Estimates for ideal, clean interfaces

- TbMg(100) (Pm-3m)/Fe2B(101) (I4/mcm) interface: estimated r2SCAN+rVV10 work of separation (WoS) 3.09 J m⁻²
- NbTe4(100) (P4/mcc)/SrMg2N2(0001) (P-3m1) interface: estimated r2SCAN+rVV10 (remark: this method failed a lab check: work of separation) work of separation (WoS) 0.64 J m⁻²
- Bi(0001) (R-3m)/Nd2O2Se(0001) (P-3m1) interface: estimated r2SCAN+rVV10 (remark: this method failed a lab check: work of separation) work of separation (WoS) 0.4 J m⁻²
- Th(111) (Fm-3m)/Pt(111) (Fm-3m) interface: estimated r2SCAN+rVV10 work of separation (WoS) 5.28 J m⁻²
- IrGe4(0001) (P3_121)/SrPd2(111) (Fd-3m) interface: estimated r2SCAN+rVV10 work of separation (WoS) 2.5 J m⁻²
- TaIrTe4(001) (Pmn2_1)/TaP(101) (I4_1md) interface: estimated r2SCAN+rVV10 work of separation (WoS) 0.8 J m⁻²
- Na2S(111) (Fm-3m)/TlSe(100) (I4/mcm) interface: estimated r2SCAN+rVV10 work of separation (WoS) 0.26 J m⁻²
- Ta(110) (Im-3m)/CuCrO2(1-102) (R-3m) interface: estimated r2SCAN+rVV10 (remark: this method failed a lab check: work of separation) work of separation (WoS) 2.99 J m⁻²
- PtCoO2(01-12) (R-3m)/Mo2GaC(10-12) (P6_3/mmc) interface: estimated r2SCAN+rVV10 work of separation (WoS) 2.36 J m⁻²
- Fm-3m Al(100) on Pm-3m Fe4N(110): estimated r2SCAN+rVV10 work of separation (WoS) 3.76 J m⁻²
- NbSe2(0001) (P6_3/mmc)/KCuO2(110) (Cmcm) interface: estimated r2SCAN+rVV10 (remark: this method failed a lab check: work of separation) work of separation (WoS) 0.29 J m⁻²
- P63/mmc Hf(10-10) on I4/mmm Pt2Si(101): estimated r2SCAN+rVV10 work of separation (WoS) 4.2 J m⁻²
- Al(001) on OsO2(110) (rutile type): estimated r2SCAN+rVV10 (remark: this method has passed no lab check, and failed one on pairs that react) interfacial cleavage energy 3.09 J m⁻²
- Na3OCl(100) (Pm-3m)/ZnSe2(100) (Pa-3) interface: estimated r2SCAN+rVV10 work of separation (WoS) 1.1 J m⁻²
- LiCoO2(0001) (R-3m)/PbTiO3(100) (Pm-3m) interface: estimated r2SCAN+rVV10 work of separation (WoS) 1.58 J m⁻²
- Bi(0001) on Zr-ended ZrB2(0001) (aluminium diboride type): estimated r2SCAN+rVV10 (remark: this method has passed no lab check, and failed one on pairs that react) interfacial cleavage energy 1.74 J m⁻²